Estimated by a model fitted to DFT

* Fm$\bar{3}$m LiBr (100) with a Pm$\bar{3}$m VRh$_{3}$ (110) overlayer: surrogate r2SCAN+rVV10 (remark: this method failed a lab check: work of separation) work of separation 0.86 J/m2